Rough figures, taken from calculations and perturbed at random

{"formula": "GaN", "case": "Be on the Ga site adjacent to As on the N site", "xc": "approximate HSE", "remark": "As_N–Be_Ga can rearrange into a lower defect", "(2+/1+) thermodynamic transition level above the valence band edge [eV]": 0.43}
{"formula": "corundum (Al₂O₃)", "case": "La on the Al site adjacent to Ge on the Al site", "xc": "approximate HSE", "(1+/1-) thermodynamic transition level above the valence band edge [eV]": 5.6}